Estimates for ideal, clean interfaces

compound	functional	work of separation [J/m²]
BaAu2P4(001)/KF(100)	estimated r2SCAN+rVV10	0.23